Surrogate-model predictions

## orthorhombic Ni2Si (001)/inverse perovskite Ti3AlN (110) interface
ML-predicted r²SCAN+rVV10 results
work of separation: 4.88 J m⁻²